nickel platinum boride (NiPt$_3$B$_2$) [No. 12]
functional: ML-DFT (r2SCAN)
lattice vibrational free energy at 100 K: 42.6 meV/atom

Ca$_2$ZnO$_2$Br$_2$ [No. 139]
functional: ML-r2SCAN+rVV10
conduction-band effective mass along c: 0.65 m₀

Cs8ZrMo6O24 [C2/m]
functional: ML-DFT (r2SCAN)
valence-band separation E$_{v1}$ − E$_{v2}$: 0.000 eV

La4Sc2Mn6O21 [Fd-3m]
functional: ML-DFT (r2SCAN)
valence-band separation E$_{v1}$ − E$_{v2}$: 0.002 eV

cesium bismuth selenide (Cs$_3$BiSe$_4$) [No. 62]
functional: ML-r2SCAN+rVV10
lattice vibrational free energy at 1000 K: -592 meV/atom

SrFeTi(AsO$_4$)$_3$ [No. 161]
functional: ML-r2SCAN+U
rate of change of the band gap with pressure: 33 meV/GPa

intermetallic EuCd [No. 8]
functional: ML-DFT (r2SCAN)
visible light transmittance of a 10 nm film: 36.1 %

Y$_3$Mg$_3$Al$_3$Ag$_2$Pt [No. 160]
functional: ML-DFT (r2SCAN)
interconnect figure of merit ρλ: 22.9 ×10⁻¹⁶ Ω m²

Ta$_{12}$Nb$_3$Fe$_6$Ni$_2$Rh [No. 164]
functional: ML-DFT (r2SCAN)
interband contribution to ε$_2$ at 1.25 eV: 44.4

Ta$_2$Ni/CdZnTe$_2$ (001) Schottky junction
functional: ML-r2SCAN with HSE06 band edges
remark: this method failed a lab check
Schottky barrier Φ$_p$: 0.55 eV

intermetallic RhPdZnAl [No. 99]
functional: ML-DFT (r2SCAN)
ε′(633 nm): -3.7

CuMgP$_2$O$_7$ [No. 5]
functional: ML-DFT (r2SCAN)
C13: 89 GPa